{"formula": "tetragonal Sr8Mg13Ga2P6Au2", "sg": "I4mm", "xc": "ML-r²SCAN", "C66 [GPa]": 36.2}
{"formula": "Ba5ThTe6", "sg": "C2/m", "xc": "ML-r²SCAN+rVV10", "C66 [GPa]": 20.3}
{"formula": "tetragonal GaGdO4", "sg": "I4_122", "xc": "ML-r²SCAN+U and HSE06", "C66 [GPa]": 34.4}
{"formula": "monoclinic Ti2NbSiCu2Al2", "sg": "Pm", "xc": "ML-r²SCAN", "C66 [GPa]": 92.9}